According to ML-r²SCAN, Sr₂Pt₄GaSi₃ (P-4m2, #115) has a reflectivity for light of wavelength 650 nm of 64.0 %.
At the ML-r²SCAN level, CCo₂ (Fmmm, #69) shows a reflectivity for light of wavelength 650 nm of 55.7 %.